Estimates from a network trained on simulations for possibly hypothetical materials

According to ML-r2SCAN0, Zn$_2$Si$_3$O$_8$ in P4$_3$32 (remark: without LO-TO splitting) has a top zone-centre optical mode of 973 1/cm.
According to ML-r2SCAN, Cr in the Au matrix (T = 500 K) has a ΔG$_{seg}$ at grain boundaries of -0.09 eV.
At the ML-GW (G0W0 from r2SCAN) level, ZnAs in P312 shows a predicted band gap of 0.82 eV.
According to an ML model of a learned potential, glassy Ti$_{0.73}$La$_{0.19}$Y$_{0.04}$Si$_{0.04}$O$_x$ has a density of 4.82 g/cc.